Approximate values from a learned model for possibly hypothetical materials:

According to ML-HSE06+SOC, InGaAs (50% In)/ZnMgSe (75% Zn) on InP(001) (remark: this method failed a lab check) has a conduction band offset (Zn0.75Mg0.25Se relative to In0.5Ga0.5As) of 0.65 eV.
At the ML-HSE06+SOC level, In0.875Ga0.125As0.125P0.875/AlAsP (43.75% P) on GaAs(001) (remark: this method failed a lab check) shows a conduction band offset (AlAs0.5625P0.4375 relative to In0.875Ga0.125As0.125P0.875) of 0.13 eV.
According to ML-HSE06+SOC, Al0.125Ga0.875As/MgS on Al0.3125Ga0.6875P(110) (remark: this method failed a lab check) has a conduction band offset (MgS relative to Al0.125Ga0.875As) of 0.23 eV.
According to ML-HSE06+SOC, In0.0625Al0.9375As0.0625P0.9375/CdMgS (62.5% Cd) on Ge(110) (remark: this method failed a lab check) has a conduction band offset (Cd0.625Mg0.375S relative to In0.0625Al0.9375As0.0625P0.9375) of -0.32 eV.